formula & theory & remark & low-frequency dielectric constant \\
\hline
amorphous Al$_{0.55}$Si$_{0.45}$O$_{0.936}$N$_{0.526}$ & ML-r2SCAN & a learned potential made the glass & 8.0 \\